Estimates, from a fitted model

Columns: ML-estimated band gap [eV]; ML-estimated characteristic Debye temperature [K]; ML-estimated temperature of fusion [K]
In₅Ag₆I₁₅Cl₆ is 2.79, 104, 533
In₃AsP₂ is 1.06, 280, 1236
H2C2N0.8Na0.2OF3 is 4.80, 257, 342
Pb₀.₈Sr₀.₂Te₀.₄₅O₀.₃₅S₀.₂ is 0.97, 159, 1105
Sr₂BeSb₂ is 0.96, 237, 1443
ordered GaCl₀.₂₅I₀.₇₅O (P4/nmm, tetragonal) is 3.42, 208, 1078
Ag2ZnGe2S6 is 2.50, 247, 1047
F is 6.13, 157, 78.0